According to ML-r²SCAN with hybrid band edges, an a-Dy$_{0.6}$Hf$_{0.4}$O$_{1.7}$ gate dielectric on GaN (remark: a learned potential made the glass; this method failed a lab check; 4f levels left out) has an electron barrier of 1.6 eV.